| crystal | theory | remark | estimated optical band gap (Tauc) [eV] |
|---|---|---|---|
| a-Al₄₆Te₂₃Se₃₁ | ML-r2SCAN with HSE06's shift | a learned potential made the glass; this method failed a lab check | 1.91 |